Q: What does ML-DFT (r2SCAN) give for monoclinic GePu<sub>2</sub>O<sub>8</sub> in C2/m?
A: The distance to the next conduction band of its spin is 0.15 eV.

Q: What does ML-DFT (r2SCAN) give for monoclinic GaPt<sub>8</sub>Au<sub>2</sub> intermetallic in C2/m?
A: The highest plasma frequency is 3.81 eV.

Task: estimate the ML-DFT (r2SCAN) result for hexagonal CePtIn intermetallic in P-62m.
Answer: largest spin moment within a sphere 0.92 μB

Q: What does ML-DFT (r2SCAN) give for tetragonal MgSc<sub>2</sub>TaMo<sub>3</sub>P<sub>4</sub>N<sub>2</sub> in I4mm?
A: The absorption of a small sphere in water (400 to 700 nm) is 11.5 μm²/μm³.

Task: estimate the ML-DFT (r2SCAN) result for NiAuBi2 in P-3m1.
Answer: interband ε2 (1.5 eV) 33.4

Q: What does ML-r²SCAN+rVV10 give for orthorhombic rubidium iodide RbI<sub>3</sub> in Pnma?
A: The distance to the next valence band is 0.001 eV.

Task: estimate the ML-DFT (r2SCAN) result for monoclinic zinc gallium nitride ZnGa<sub>4</sub>N<sub>5</sub> in C2/m.
Answer: cohesive energy 4.02 eV/atom

Q: What does ML-DFT (r2SCAN) give for tetragonal TmBi<sub>2</sub>O<sub>4</sub>Cl in P4/mmm (300 K)?
A: The frequency below which heat is carried (90%) is 302 cm-1.

Q: What does ML-DFT (r2SCAN) give for AlZrF6 in Fm-3m?
A: The lowest plasmon is 2.0 eV.

Task: estimate the ML-DFT (r2SCAN) result for SrRhPtSi2 in I-4m2.
Answer: sunlight absorbed by an opaque piece 43.5 %

Task: estimate the ML-r²SCAN+U result for trigonal CrIrAsO<sub>6</sub> in P-31c.
Answer: spin polarisation at Fermi level 97 %

Task: estimate the ML-r²SCAN+rVV10 with HSE06 band edges result for a Ta<sub>2</sub>C (01-11)/ScAl<sub>3</sub>N<sub>4</sub> (010) [wurtzite (11-20)] Schottky contact (remark: this method failed a lab check).
Answer: hole barrier 3.07 eV

Q: What does ML-DFT (r2SCAN) give for trigonal potassium tin molybdenum oxide K<sub>2</sub>SnMo<sub>2</sub>O<sub>6</sub> in P-3m1?
A: The distance to the next conduction band is 0.94 eV.

Task: estimate the ML-r²SCAN+rVV10 result for orthorhombic strontium selenide SrSe<sub>2</sub> in Cmcm.
Answer: hole mass (along c) 0.73 m_e

Q: What does ML-DFT (r2SCAN) give for rhombohedral Dy<sub>2</sub>Co<sub>2</sub>Ni<sub>15</sub> intermetallic in R-3m (remark: 4f moments left out)?
A: The magnetisation is 0.588 T.

Task: estimate the ML-DFT (r2SCAN) result for Sm2ZnSb4 in P-4m2.
Answer: reflectance (650 nm) 43.0 %

Q: What does ML-DFT (r2SCAN) give for cubic Sc<sub>3</sub>Al<sub>4</sub>Zn<sub>4</sub>Co<sub>4</sub>Ir in F-43m?
A: The elastic constant (C44) is 90.5 GPa.

Task: estimate the ML-DFT (r2SCAN) result for tetragonal SrNi<sub>4</sub>Pd<sub>8</sub> intermetallic in I4/mmm.
Answer: permittivity at 633 nm (ε1) -6.9

Task: estimate the ML-r²SCAN shifted to the HSE06 gap result for monoclinic iron titanium oxide Fe<sub>2</sub>Ti<sub>3</sub>O<sub>9</sub> in C2/c.
Answer: refractive index at 589 nm (along c) 2.48

Task: estimate the ML-DFT (r2SCAN) result for orthorhombic NbPd<sub>6</sub>Zn<sub>5</sub> intermetallic in Cmmm.
Answer: resistivity times mean free path along worst axis 36.5 ×10⁻¹⁶ Ω m²

Q: What does ML-r²SCAN+rVV10 shifted to the HSE06 gap give for tetragonal In<sub>2</sub>TeS<sub>4</sub> in P4<sub>2</sub>/mcm?
A: The refractive index at 589 nm is 2.97.

Task: estimate the ML-DFT (r2SCAN) result for CuBe13 in Fm-3c.
Answer: log moment slope with log volume 1.04

Task: estimate the ML-DFT (r2SCAN) result for tetragonal strontium silver hydride Sr<sub>2</sub>AgH<sub>6</sub> in I4/mmm.
Answer: wavelength (dip in reflectance) 501 nm

Q: What does ML-DFT (r2SCAN) give for orthorhombic aluminum zinc iron telluride AlZnFe<sub>2</sub>Te in Pnma?
A: The resistivity times mean free path along worst axis is 86 ×10⁻¹⁶ Ω m².

Task: estimate the ML-DFT (r2SCAN) result for tetragonal palladium gallium selenide Pd<sub>9</sub>GaSe<sub>2</sub> in P4/mmm.
Answer: lowest plasma frequency 2.21 eV

Task: estimate the ML-r²SCAN+rVV10 shifted to the HSE06 gap result for monoclinic mercury cadmium zinc telluride HgCd<sub>2</sub>ZnTe<sub>4</sub> in C2/m.
Answer: refractive index at 589 nm (along c) 3.39

Q: What does ML-DFT (r2SCAN) give for cubic strontium titanium ruthenium oxide Sr<sub>2</sub>TiRuO<sub>6</sub> in Fm-3m?
A: The states at Fermi level is 0.205 per eV per atom.

Q: What does ML-DFT (r2SCAN) give for VCo5Cu4 in P4/mmm?
A: The states at Fermi level is 0.67 per eV per atom.

Task: estimate the ML-r²SCAN+U result for rhombohedral gallium chromium tin oxide Ga<sub>2</sub>CrSnO<sub>6</sub> in R3.
Answer: zero point energy 68.7 meV/atom

Q: What does ML-DFT (r2SCAN) give for tetragonal Ti<sub>5</sub>ZnAl<sub>2</sub> intermetallic in I4/mmm?
A: The lowest plasmon is 16.1 eV.

Task: estimate the ML-r²SCAN+rVV10 result for full-Heusler Ba<sub>2</sub>AuSb.
Answer: highest longitudinal phonon frequency at gamma 128 cm-1

Q: What does ML-r²SCAN+U give for the (10-14) surface of rhombohedral cobalt magnesium oxide CoMgO<sub>2</sub> in R-3m?
A: The tensile surface stress averaged over directions is 3.33 N/m.